AlN3Sr3(100) slab (P21/c)
functional: ML-DFT (r2SCAN)
ΔE_C* (r2SCAN): 2.96 eV

P63/mmc GaSe(0001) on P-3m1 Ge2Sb2Te5(0001)
functional: ML-r2SCAN+rVV10
remark: this method failed a lab check
ideal work of separation (W_sep): 0.24 J/m²